Os(0001) deposited on rock salt-type VC(110) by ML-r²SCAN+rVV10 (remark: this method failed a lab check) => work of separation W_sep 5.49 J/m^2